All results below come from a machine-learned surrogate that estimates what the named method would give; none is a calculation or measurement. Some random noise has been added.

In the surrogate r2SCAN description of Sn on the Ge sublattice at the interface of Ta on Ge(100) (remark: an idealized interface), the interface segregation energy (lowest-energy interface site minus semiconductor bulk site) is -0.3 eV.
With surrogate r2SCAN, the segregation energy (negative when the best interface site is more stable than a site inside the semiconductor) for an interface between YIn (relaxed from COD 1539397) and Si(111) containing the Al-on-Si substitution (remark: an idealized interface) is about -1.2 eV.
The predicted interface segregation energy (lowest-energy interface site minus semiconductor bulk site) for an interface between TiOs and Si(111) containing substitutional Ge (remark: an idealized interface), using surrogate r2SCAN, is -0.2 eV.
Property: segregation energy (final minus initial energy as the dopant leaves the semiconductor interior for the best interface site); system: F at an interstitial site at the interface of Si(100) with an overlayer of Hf0.6Mg0.4O1.6 (remark: an idealized interface; a learned potential made the glass); surrogate r2SCAN value: about -1.86 eV.
